Q: What does ML-HSE06 hybrid DFT give for ordered Ba$_{0.75}$Sr$_{0.25}$VO$_{3}$ [P-1, #2]?
A: The predicted band gap is 2.01 eV.

Task: estimate the ML-DD-r2SCANH with spin-orbit coupling result for HfO$_{5}$W [C2/c, #15].
Answer: predicted band gap 5.27 eV

Q: What does ML-HSE06 hybrid DFT give for HoKS$_{2}$ [R-3m, #166] (remark: 4f levels left out)?
A: The predicted band gap is 3.26 eV.

Q: What does ML-G0W0 with spin-orbit coupling give for Al$_{2}$CaS$_{2}$Se$_{2}$ [R-3m, #166]?
A: The predicted band gap is 3.89 eV.